# Properties predicted by machine learning (not first-principles results)

Task: estimate the ML-DFT-r2SCAN result for IrSn₄Ta₃Y₂ (P4̄m2, no. 115).
Answer: resistivity times mean free path 26 ×10⁻¹⁶ Ω m²

Q: What does ML-DFT-r2SCAN give for CaSc5Ni2 (Immm)?
A: The resistivity times mean free path is 22 ×10⁻¹⁶ Ω m².

Task: estimate the ML-DFT-r2SCAN result for Al₅Co₂Sr (Immm, no. 71).
Answer: resistivity times mean free path 14 ×10⁻¹⁶ Ω m²

Q: What does ML-DFT-r2SCAN give for AgCo₆Hf₂Y₁₂Zr₆ (P4/nmm, no. 129)?
A: The resistivity times mean free path is 28 ×10⁻¹⁶ Ω m².

Q: What does ML-DFT-r2SCAN give for Mg₆NSn₂ (Fm3̄m, no. 225)?
A: The resistivity times mean free path is 21 ×10⁻¹⁶ Ω m².

Q: What does ML-DFT-r2SCAN give for La2CrRuAg2O2 (P4/nmm)?
A: The resistivity times mean free path is 30 ×10⁻¹⁶ Ω m².

Task: estimate the ML-r2SCAN+rVV10 result for La₄NiSSe₂ (P2/m, no. 10).
Answer: resistivity times mean free path 29 ×10⁻¹⁶ Ω m²

Task: estimate the ML-DFT-r2SCAN result for LaNi3Si (P4mm).
Answer: resistivity times mean free path 12 ×10⁻¹⁶ Ω m²

Task: estimate the ML-DFT-r2SCAN result for CeSc5Zn4 (I-43m).
Answer: resistivity times mean free path 20 ×10⁻¹⁶ Ω m²

Q: What does ML-DFT-r2SCAN give for Ir₆P₄Ti (P6̄m2, no. 187)?
A: The resistivity times mean free path is 26 ×10⁻¹⁶ Ω m².

Task: estimate the ML-DFT-r2SCAN result for GeNb₃Ru₄ (R3̄m, no. 166).
Answer: resistivity times mean free path 17 ×10⁻¹⁶ Ω m²

Q: What does ML-DFT-r2SCAN give for Ru₂Y₃Zn (P4/mmm, no. 123)?
A: The resistivity times mean free path is 13 ×10⁻¹⁶ Ω m².

Q: What does ML-DFT-r2SCAN give for AlCNi (Pnma, no. 62)?
A: The resistivity times mean free path is 15 ×10⁻¹⁶ Ω m².

Q: What does ML-DFT-r2SCAN give for AgSb₂Sc₆ (P6̄2m, no. 189)?
A: The resistivity times mean free path is 29 ×10⁻¹⁶ Ω m².

Q: What does ML-DFT-r2SCAN give for IrLa₃Pt (C2/m, no. 12)?
A: The resistivity times mean free path is 27 ×10⁻¹⁶ Ω m².

Q: What does ML-DFT-r2SCAN give for W12Mg (R-3m)?
A: The resistivity times mean free path is 17 ×10⁻¹⁶ Ω m².

Q: What does ML-DFT-r2SCAN give for Au₇Ca₂Ga₂ (C2/m, no. 12)?
A: The resistivity times mean free path is 16 ×10⁻¹⁶ Ω m².

Q: What does ML-DFT-r2SCAN give for C₃Cr₄Ge₃V₂ (C2/c, no. 15)?
A: The resistivity times mean free path is 22 ×10⁻¹⁶ Ω m².

Task: estimate the ML-DFT-r2SCAN result for SbSnTa (Fddd, no. 70).
Answer: resistivity times mean free path 27 ×10⁻¹⁶ Ω m²

Task: estimate the ML-DFT-r2SCAN result for HfPdSi₅ (P4/mmm, no. 123).
Answer: resistivity times mean free path 14 ×10⁻¹⁶ Ω m²

Q: What does ML-DFT-r2SCAN give for TmThCo8Ge8 (Ama2)?
A: The resistivity times mean free path is 33 ×10⁻¹⁶ Ω m².

Q: What does ML-DFT-r2SCAN give for Ba₃BiO₉Se₂ (P3̄m1, no. 164)?
A: The resistivity times mean free path is 49 ×10⁻¹⁶ Ω m².

Task: estimate the ML-DFT-r2SCAN result for Ga₂PdZr₈ (C2/m, no. 12).
Answer: resistivity times mean free path 23 ×10⁻¹⁶ Ω m²

Task: estimate the ML-DFT-r2SCAN result for B₁₆WZr₇ (R3̄m, no. 166).
Answer: resistivity times mean free path 17 ×10⁻¹⁶ Ω m²